Compound & Functional & Remark & Electron barrier from the first layer into the second [eV] \\
\hline
SiGe (87.5% Ge)–SiGe (68.75% Ge) heterointerface, strained to Ge (110) & ML-HSE06+SOC & this method failed a lab check & 0.0 \\